At the ML-r2SCAN+rVV10 level, MgBe<sub>2</sub>Te<sub>2</sub> (P-3m1, No. 164) shows a bulk modulus of 55 GPa.

According to ML-r2SCAN meta-GGA, Sc<sub>7</sub>Ga<sub>2</sub>TeSe (Imm2, No. 44) has a bulk modulus of 75 GPa.

According to ML-r2SCAN meta-GGA, TmVB<sub>4</sub> (Pbam, No. 55) has a bulk modulus of 216 GPa.

According to ML-r2SCAN meta-GGA, Hf<sub>3</sub>Si<sub>3</sub>Ni<sub>5</sub>Pd<sub>10</sub> (Pc, No. 7) has a bulk modulus of 193 GPa.

At the ML-r2SCAN meta-GGA level, Zr<sub>4</sub>CN (C2/m, No. 12) shows a bulk modulus of 142 GPa.

According to ML-r2SCAN meta-GGA, La<sub>4</sub>Ir<sub>2</sub>I (R-3m, No. 166) has a bulk modulus of 36.1 GPa.

According to ML-r2SCAN+rVV10, GeO (Pnma, No. 62) has a bulk modulus of 37.1 GPa.

According to ML-r2SCAN+rVV10, Ba4AgTe3 (Pmmm) has a bulk modulus of 29.6 GPa.

According to ML-r2SCAN+U+rVV10, LiMg<sub>3</sub>VSe<sub>5</sub> (Cm, No. 8) has a bulk modulus of 58 GPa.

At the ML-r2SCAN+U level, Li<sub>4</sub>MoO<sub>5</sub> (Cc, No. 9) shows a bulk modulus of 76 GPa.

At the ML-r2SCAN meta-GGA level, NaLaNi (Cmcm, No. 63) shows a bulk modulus of 18.8 GPa.

According to ML-r2SCAN meta-GGA, RhAuGe<sub>2</sub> (P-3m1, No. 164) has a bulk modulus of 132 GPa.

According to ML-r2SCAN meta-GGA, Sr<sub>3</sub>CuGa<sub>3</sub> (C2/m, No. 12) has a bulk modulus of 35.8 GPa.

According to ML-r2SCAN meta-GGA, Y<sub>6</sub>Ni<sub>16</sub>V<sub>7</sub> (Fm-3m, No. 225) has a bulk modulus of 140 GPa.

According to ML-r2SCAN meta-GGA, RhRu<sub>3</sub>Sb<sub>9</sub>Te<sub>3</sub> (R-3, No. 148) has a bulk modulus of 96 GPa.

According to ML-r2SCAN+rVV10, Al<sub>2</sub>B<sub>3</sub>Cl<sub>5</sub>O<sub>20</sub> (P-4b2, No. 117) has a bulk modulus of 39.1 GPa.